These calculated values have been blurred a little, so none is exact.

When Ca3PN(110)/Si2CN4(100) is treated with approximate r²SCAN+rVV10, the work of separation is 2.21 J/m^2.
For reference, the approximate r²SCAN+rVV10 work of separation for cobalt monosilicide (110)/actinium dihydride (110) is about 1.9 J/m^2.
Checked the approximate r²SCAN+rVV10 work of separation for potassium oxide (111)/tin monosulfide (100) and got 0.33 J/m^2.
The short answer is that the approximate r²SCAN+rVV10 work of separation for HoTl(100)/palladium(100) is 5.17 J/m^2.
Within approximate r²SCAN+rVV10, the work of separation for platinum disulfide (0001)/calcium sulfate (100) comes to about 0.19 J/m^2.
The approximate r²SCAN+rVV10 result for the work of separation of ThNiSn(110)/calcium fluoride (110) is about 0.99 J/m^2.
As for hafnium ditelluride (0001)/magnesium(0001), the work of separation with approximate r²SCAN+rVV10 comes out at about 0.53 J/m^2.
The approximate r²SCAN+rVV10 value of the work of separation for a CuAu(101) coating on dimolybdenum carbide (111) is about 3.59 J/m^2.
